Approximate values from a learned model for known or invented materials (not simulated directly):

When a H_{i} center in K3 Po3 Sn1 in P21/c is calculated with an ML model of the study of a defect (r2SCAN+rVV10, against HSE06's band edges) (remark: further charges may be stable), the ΔH_f of the defect at E_F = E_VBM + E_g/2 in its most favorable growth limit is 1.6 eV. When a La_{Ba} center in barium zinc oxide BaZn2O3 in Immm (in the growth regime where the defect forms most readily) is calculated with ML-r2SCAN with HSE06 band edges (remark: further charges may be stable), the formation energy with the Fermi level at midgap is 0.0 eV. When a La_{Ca} center in calcium telluride (CaTe) in Fm-3m (in the growth regime where the defect forms most readily) is calculated with ML-r2SCAN+rVV10 with HSE06 band edges (remark: further charges may be stable), the formation energy with the Fermi level at midgap is -0.5 eV. We ran ML-r2SCAN+rVV10 with HSE06 band edges on a Sn_{As} center in As4 Hg1 In4 Se1 in R3m (in the growth regime where the defect forms most readily) (remark: further charges may be stable) and found that its formation energy with the Fermi level at midgap is 1.3 eV. When a Li_{i} center in germanium monoxide (GeO) in Pca21 (in the growth regime where the defect forms most readily) is calculated with ML-r2SCAN+rVV10 with HSE06 band edges (remark: further charges may be stable), the formation energy with the Fermi level at midgap is 2.0 eV. We ran ML-r2SCAN with HSE06 band edges on a Tm_{Ba} center in Ba1 Ge1 O6 Te1 in P312 (in the growth regime where the defect forms most readily) (remark: further charges may be stable) and found that its formation energy with the Fermi level at midgap is 1.6 eV. We ran ML-r2SCAN with HSE06 band edges on a Si_{i} center in Mg1 Sb2 Si1 in P21 (in the growth regime where the defect forms most readily) (remark: further charges may be stable) and found that its formation energy with the Fermi level at midgap is 2.0 eV. When a V_{Be} center in beryllium arsenide BeAs2 in P43212 (in the growth regime where the defect forms most readily) is calculated with ML-r2SCAN with HSE06 band edges (remark: further charges may be stable), the formation energy with the Fermi level at midgap is 1.7 eV. When C on As's site in As2Se3 in R-3m (in the growth that favours it most) is calculated with ML-r2SCAN+rVV10 with HSE06 band edges (remark: further charges may be stable), the formation energy with the Fermi level at midgap is 2.1 eV. We ran ML-r2SCAN with HSE06 band edges on a Ba_{i} center in barium zirconium sulfide (BaZrS3) in Pnma (in the growth regime where the defect forms most readily) (remark: further charges may be stable) and found that its formation energy with the Fermi level at midgap is 1.9 eV. When an As_{i} center in ordered Mg1.5Hg1.5As2 in Fm-3 (in the growth regime where the defect forms most readily) is calculated with ML-r2SCAN+rVV10 with HSE06 band edges (remark: further charges may be stable), the formation energy with the Fermi level at midgap is 1.6 eV. We ran an ML model of the study of a defect (r2SCAN, against HSE06's band edges, with one trapped carrier's self-interaction removed) on a F_{i} center in magnesium tantalum oxide Mg4Ta2O9 in P-3c1 (remark: further charges may be stable) and found that its ΔH_f of the defect at E_F = E_VBM + E_g/2 in its most favorable growth limit is 2.3 eV. We ran ML-r2SCAN with HSE06 band edges on a C_{i} center in C8H8ClIO in P21/c (in the growth regime where the defect forms most readily) (remark: further charges may be stable) and found that its formation energy with the Fermi level at midgap is 3.1 eV. We ran ML-r2SCAN with HSE06 band edges on a Ba_{i} center in barium tin arsenide BaSn2As2 in P42mc (in the growth regime where the defect forms most readily) (remark: further charges may be stable) and found that its formation energy with the Fermi level at midgap is 2.9 eV. We ran ML-r2SCAN with HSE06 band edges on a V_{Ga} center in barium gold gallium sulfide BaAu3GaS4 in Pnna (in the growth regime where the defect forms most readily) (remark: further charges may be stable) and found that its formation energy with the Fermi level at midgap is 1.6 eV. We ran ML-r2SCAN with HSE06 band edges on O on Zn's site in MgCdZn2S4 in I-42m (in the growth that favours it most) (remark: further charges may be stable) and found that its formation energy with the Fermi level at midgap is 2.9 eV. We ran ML-r2SCAN with HSE06 band edges on substitutional Sm on the Mg site in Ca4MgSi2N6 in Fddd (in the growth limit that most favours this defect) (remark: further charges may be stable) and found that its formation energy with the Fermi level at midgap is 0.7 eV. When Fe on Al's site in K3Al2As3 in P21/m (in the growth that favours it most) is calculated with ML-r2SCAN+rVV10 with HSE06 band edges (remark: further charges may be stable), the formation energy with the Fermi level at midgap is 0.4 eV. When a B_{i} center in B18 Ca4 Mn2 O33 in I-4m2 (in the growth regime where the defect forms most readily) is calculated with ML-r2SCAN with HSE06 band edges (remark: further charges may be stable), the formation energy with the Fermi level at midgap is 5.0 eV. We ran ML-r2SCAN with HSE06 band edges on a N_{O} center in La1 Mg1 Nb1 O6 Sr1 in Pc (in the growth regime where the defect forms most readily) (remark: further charges may be stable) and found that its formation energy with the Fermi level at midgap is 1.6 eV. We ran ML-r2SCAN+rVV10 with HSE06 band edges on interstitial S in C14H13PS in R-3m (in the growth that favours it most) (remark: further charges may be stable) and found that its formation energy with the Fermi level at midgap is 1.0 eV. We ran ML-r2SCAN with HSE06 band edges on a Zn_{Ga} center in ordered GaSb0.125As0.875 in F-43m (in the growth regime where the defect forms most readily) (remark: further charges may be stable) and found that its formation energy with the Fermi level at midgap is 0.1 eV. We ran ML-r2SCAN with HSE06 band edges on an Au_{V} center in rubidium orthovanadate (Rb3VO4) in P213 (in the growth regime where the defect forms most readily) (remark: further charges may be stable) and found that its formation energy with the Fermi level at midgap is 2.5 eV. When W on Ge's site in TiGeF6 in R3 is calculated with an ML model of the study of a defect (r2SCAN, against HSE06's band edges, with one trapped carrier's self-interaction removed) (remark: further charges may be stable), the ΔH_f of the defect at E_F = E_VBM + E_g/2 in its most favorable growth limit is 1.6 eV.